MgRhB (Fddd) was studied in ML-r2SCAN, where its elastic stiffness C11 equals 249 GPa. Lu4Zn9Ge9Ru6 (P1) was studied in ML-r2SCAN, where its density of states at the Fermi level equals 0.299 per eV per atom. Within ML-r2SCAN, Cu₂Y₄Zn₃ (C2/m) is found to have an atomisation energy per atom of 3.44 eV per atom. IrO₆Sr₂Ta (C2/m) was studied in ML-r2SCAN, where its density ρ equals 8.52 g/cm^3. Within ML-r2SCAN, Ag₂O₆TeTi (R3) is found to have a bandgap pressure coefficient α_P of -20 meV/GPa. Within ML-r²SCAN+rVV10, Ni6Ge3B3Te4As2 (P63/mmc) is found to have a solar absorptance of an opaque sample of 43.4 %. Within ML-r²SCAN and r²SCAN+rVV10, MgHg2Cd2Se5 (I-4m2) is found to have a birefringence Δn of 0.045. AuCaGeMg (P1̄) was studied in ML-r2SCAN, where its avg. Im ε_inter for λ from 800 to 2500 nm equals 24.8. Within ML-r2SCAN, S₁₂Sc₆Te (R3̄) is found to have a binding energy per atom relative to free atoms (SOC included) of 4.85 eV per atom. Cl2CdSiTe2S2 (C2) was studied in ML-r2SCAN, where its hydrostatic piezoelectric strain coefficient (magnitude) equals 6.50 pC/N. As₂Hf₆Mn (P6̄2m) was studied in ML-r2SCAN, where its elastic stiffness C13 equals 95 GPa. Within ML-r2SCAN, Fe₆HfSi (P4/mmm) is found to have an average acoustic velocity of 2.75 km/s.